ML-r2SCAN, from the Fermi surface gives La4In2C in I4mm a ⟨ω_p⟩ of 1.52 eV.
ML-r2SCAN predicts that stannite Ag₂CdSnSe₄ has an electronic contribution to the dielectric constant from r2SCAN of 9.5.
ML-r2SCAN gives monoclinic Hf₃BN₅ in P2/m, No. 10 a ΔE_f of -1.63 eV atom⁻¹.
ML-r2SCAN+U and HSE06 gives CaGdFeSnO6 in Pc a static relative permittivity of 21.3.
ML-HSE06 gives monoclinic RuSSe in P2₁/c, No. 14 a predicted VBM–CBM gap of 1.47 eV.
ML-r2SCAN gives CaSb2 in P21/m an electron-phonon resistivity at 300 K of 108 uOhm cm.
ML-r2SCAN gives a-SiO₂ with an AlPd metal gate (remark: a learned potential made the glass) an unrelaxed W_ad of 0.47 J m-2.
ML-r2SCAN predicts that rhombohedral La₈Ir₃PdAu₄ in R3̄m, No. 166 has a ΔE_f of -0.86 eV atom⁻¹.
ML-r2SCAN gives monoclinic Ti₆Rh₃Au in P2₁/m, No. 11 a G of 57 GPa.
ML-r2SCAN gives rhombohedral Ni₆GeGa₅ in R3̄m, No. 166 an incompressibility of 170 GPa.
ML-r2SCAN predicts that the (001) surface of Sr5Nb2O9(O2) in C2/c (from the bulk band edges) has an ionization energy of 3.35 eV.
ML-r2SCAN predicts that triclinic HfTe₇Se₈O₃₂ in P1, No. 1 has a conduction-band effective mass of 2.75 m_0.